# Machine-learning estimates for real and hypothetical materials (not calculations)

Calculations on cubic Ba₄SiAs₄ in P-43n with ML-r2SCAN+rVV10 yield a bulk modulus of 42.0 GPa.
With ML-DFT-r2SCAN, we obtain for orthorhombic MnNi₆Zn₂ in Fmmm a bulk modulus of 179 GPa.